A fitted model's guesses for real and hypothetical materials

Q: What does ML-hybrid DFT (HSE06) give for antisite selenium on the zinc sublattice in ZnMg3Se4 in #215 (remark: further charges may be stable)?
A: The (+1/0) charge transition level above the VBM is 0.84 eV.